NpLaBa2O6 [Fm-3m] by ML-r2SCAN → m_e* 15.9 m_0
UCu4Ca2Se6 [P1] by ML-r2SCAN → m_e* 8.5 m_0
Pb2Bi2Ag7Fe2TlS12 [P21] by ML-r2SCAN → m_e* 3.8 m_0
rubidium metatitanate (Rb2TiO3) [Cmce] by ML-r2SCAN → m_e* 2.58 m_0